amorphous Si0.8Hf0.2O2 on Ge was studied in ML-r2SCAN with hybrid band edges (remark: a learned potential made the glass; this method failed a lab check), where its conduction band discontinuity (barrier for electrons) equals 4.17 eV.
the 1L-MoS₂–a-Nb₀.₆Y₀.₄O₁.₈N₀.₂ interface was studied in ML-r2SCAN with hybrid band edges (remark: a learned potential made the glass; this method failed a lab check), where its conduction band discontinuity (barrier for electrons) equals 1.22 eV.
amorphous Al0.5Hf0.5O1.5N0.17 on 4H-SiC was studied in ML-r2SCAN with hybrid band edges (remark: a learned potential made the glass; this method failed a lab check), where its conduction band discontinuity (barrier for electrons) equals 0.86 eV.
Within ML-r2SCAN with hybrid band edges, the GaN–a-Sc₀.₇Ca₀.₃O₁.₃₅ interface (remark: a learned potential made the glass; this method failed a lab check) is found to have a conduction band discontinuity (barrier for electrons) of 1.73 eV.
the InP–a-Al₀.₉Hf₀.₁O₁.₅₅ interface was studied in ML-r2SCAN with hybrid band edges (remark: a learned potential made the glass; this method failed a lab check), where its conduction band discontinuity (barrier for electrons) equals 2.94 eV.
Within ML-r2SCAN with hybrid band edges, the Ge₇Sn–a-Be₂Y₂O₅ interface (remark: a learned potential made the glass; this method failed a lab check) is found to have a conduction band discontinuity (barrier for electrons) of 3.56 eV.
the GaN–a-Nb₀.₇Dy₀.₃O₂.₂ interface was studied in ML-r2SCAN with hybrid band edges (remark: a learned potential made the glass; this method failed a lab check; 4f levels left out), where its conduction band discontinuity (barrier for electrons) equals 1.00 eV.
the 1L-MoS₂–a-Zr₀.₈Si₀.₂O₂ interface was studied in ML-r2SCAN with hybrid band edges (remark: a learned potential made the glass; this method failed a lab check), where its conduction band discontinuity (barrier for electrons) equals 1.95 eV.
Within ML-r2SCAN with hybrid band edges, the 1L-WSe₂–a-Ta₀.₇Gd₀.₃O₂.₂ interface (remark: a learned potential made the glass; this method failed a lab check) is found to have a conduction band discontinuity (barrier for electrons) of 0.83 eV.
the 1L-WS₂–a-Si₀.₉Mg₀.₁O₁.₉ interface was studied in ML-r2SCAN with hybrid band edges (remark: a learned potential made the glass; this method failed a lab check), where its conduction band discontinuity (barrier for electrons) equals 2.61 eV.
Within ML-r2SCAN with hybrid band edges, the Ge–a-In₀.₆Si₀.₄O₁.₄₆N₀.₁₆ interface (remark: a learned potential made the glass; this method failed a lab check) is found to have a conduction band discontinuity (barrier for electrons) of 0.45 eV.
the GaAs–a-Si₀.₇Al₀.₃N₁.₂₃ interface was studied in ML-r2SCAN with hybrid band edges (remark: a learned potential made the glass; this method failed a lab check), where its conduction band discontinuity (barrier for electrons) equals 1.85 eV.